HfN in contact with GaP (100) by ML-r2SCAN → interface energy 1.17 J/m2
La6InSb2 [P-62m, no. 189], Va(In)⁰ defect, μ_In at the In-rich limit by ML-r2SCAN → ΔEf 2.23 eV
Fe2GaIrO6 [Ibca], neutral Ga vacancy, Ga-rich by ML-r2SCAN+U → ΔEf 4.60 eV
CaHfN2(0 0 1) slab [P4/nmm, no. 129] by ML-r2SCAN+rVV10 → IP 3.08 eV
GaScAs2 [I-42d, no. 122], H(i) defect, growth conditions giving the lowest defect formation energy by ML-r2SCAN with HSE06 band edges (remark: further charges may be stable) → E_form (EF at midgap) 1.42 eV
Rb8Hf7ZrTe8As8 [P21] by ML-r2SCAN → predicted band-gap energy 0.31 eV
Cu2CdGeTe4 [Aem2, no. 39], T = 300 K by ML-r2SCAN+rVV10 → κL (isotopically pure) 4.5 W/m-K
amorphous Si84Sc16 oxide by an ML model of a learned potential → mass density (ρ) 2.34 g/cc
Bi2MgS4 [C2/m, no. 12] by ML-r2SCAN → effective mass of electrons 0.37 m_0
AcBiThO6(1 1 2) slab [Imm2, no. 44], from the bulk band edges by ML-HSE06 → IP 7.05 eV
ZnSiAs2 [I-42d, no. 122] by ML-r2SCAN → average linear thermal expansion coefficient at 300 K 6.5 ppm/K
1L-phosphorene/Sb (0001) interface by ML-r2SCAN+rVV10 → unrelaxed separation energy per unit area 0.31 J/m2
amorphous antimony-sulfur (36 at.% Sb and 64 at.% S) by ML-r2SCAN+D3 (remark: a learned potential made the glass) → predicted bandgap without tail states 1.66 eV
Ba2Ga3Ni9Se14 [P21/c], Se on Ga's site by ML-HSE06 (remark: further charges may be stable) → (+1/0) charge transition level above the VBM 0.43 eV
YPt2Ag [P4/mmm] by ML-r2SCAN → plasma frequency 3.53 eV
Ra4Ti3O10(0 1 0) slab [Cmce, no. 64] by ML-r2SCAN+rVV10 → IP 3.59 eV